Machine-learning estimates, not calculations

rhenium(0001) on N-terminated Ti3AlN(111) was studied in surrogate r2SCAN+rVV10 (remark: this method has passed no lab check, and failed one on pairs that react), where its work of separation equals 4.38 J/m².

CsCl-type TbMg(100)/orthorhombic TaNi3(001) was studied in surrogate r2SCAN+rVV10, where its work of separation equals 3.48 J/m².

Pbam PbZrO3(100) on P4/nmm NdOCl(001) was studied in surrogate r2SCAN+rVV10, where its work of separation equals 0.55 J/m².